This document contains no calculations or measurements, only machine-learned estimates of what each named method would give. Some random noise has been added.

For an interstitial Au atom at the boundary between Si(001) and a film of Ba (bcc) (remark: an idealized interface), the segregation energy (negative when the best interface site is more stable than a site inside the semiconductor) at the surrogate r2SCAN meta-GGA level of theory is -4.5 eV.
This section concerns Ag(111) on RuO$_{2}$(101) (rutile structure) with B at 1 monolayer coverage where the two meet (remark: this method has passed no lab check, and failed one on pairs that react), whose relaxed separation work (lower of the values for leaving the impurity on the film or on the substrate) in surrogate r2SCAN+rVV10 is 1.32 J/m².
For an interstitial Cl atom trapped by the dopant-decorated vacancy Ge2V in elemental silicon-I, the neutral-interstitial binding energy at the surrogate HSE06 hybrid DFT level of theory is 4.0 eV.
With exchange and correlation described by surrogate HSE06 hybrid DFT, the interstitial trapping energy for F at an interstitial site trapped by a vacancy whose nearest neighbours include four Ge in diamond cubic Si (Fd-3m) (remark: all defects neutral) is 2.2 eV.
We consider B on Ga's site next to Ta on In's site in InGaZnO4 (P2/m, an ordered alloy), for which the surrogate HSE06 hybrid DFT binding energy (positive if they attract) (between neutral defects) is 0.72 eV.
In the surrogate r2SCAN meta-GGA description of an interstitial S atom at the interface of Ni$_{2}$Ga$_{3}$ on Si(110) (remark: an idealized interface), the interfacial segregation energy is -2.3 eV.
Q: What is the surrogate r2SCAN meta-GGA segregation energy (energy change on moving the dopant from inside the semiconductor to its most stable interface site) for Mn at an interstitial site at the boundary between Si(001) and a film of Cu$_{2}$As (remark: an idealized interface)? A: -1.0 eV.
Surrogate r2SCAN meta-GGA puts the work of separation (relaxed separated slabs minus the joined interface, per unit area, with the impurity on its preferred side) for a film of W(110) on Co-terminated CoSi(111) (FeSi structure) with 3.0e14 Cl atoms per square centimetre at the interface (remark: not checked against measurements) at 1.58 J/m².
Next is a single Al atom replacing Si at the Si(001) face beneath a layer of Ca (remark: an idealized interface), where surrogate r2SCAN meta-GGA puts the interface segregation energy (lowest-energy interface site minus semiconductor bulk site) at about -1.2 eV.
Going by surrogate r2SCAN meta-GGA, the dopant segregation energy (positive if the dopant prefers the semiconductor interior to every interface site) for an interstitial O atom sitting between the LaRu$_{2}$ film and the Ge(001) surface (remark: an idealized interface) should be -2.7 eV.
Method: surrogate HSE06 hybrid DFT; property: complex binding energy (neutral defects, > 0 is attractive); structure: a vacant O site next to Sn-site Fe (VO–FeSn) in α-SnO; value: 1.20 eV.
For Hf(0001) bonded to Pd$_{2}$Si(11-21) (Fe2P structure) with an amount of C equivalent to 1.08 ML in between (remark: not checked against measurements), the relaxed work of adhesion expected from surrogate r2SCAN meta-GGA is about 1.57 J/m².
If surrogate HSE06 hybrid DFT is used for the complex formed by an Al substitutional and an interstitial Pd atom ($\mathrm{Al_{Si}}$–$\mathrm{Pd_{i}}$) in diamond cubic Si, the resulting binding energy (positive if they attract) (between neutral defects) is about 1.7 eV.
In this work, the E_bind (neutral pair from neutral constituents, energy released on pairing) for the Ni_{i}–Y_{Si} center in zinc blende SiGe (F-43m, alloy with ordered site occupancy) at the surrogate HSE06 hybrid DFT level is 1.79 eV.
Applied to the Ge_Si substitutional defect at the plane of contact between TiOs (relaxed from COD 1537945) and Si(111) (remark: an idealized interface), surrogate r2SCAN meta-GGA gives the dopant segregation energy (positive if the dopant prefers the semiconductor interior to every interface site) as -0.4 eV.
Result for S on the Si sublattice at the plane of contact between YIn$_{3}$ and Si(001) (remark: an idealized interface), surrogate r2SCAN meta-GGA level, bulk-to-interface transfer energy (dopant energy at the best interface site minus that in the semiconductor): -2.7 eV.
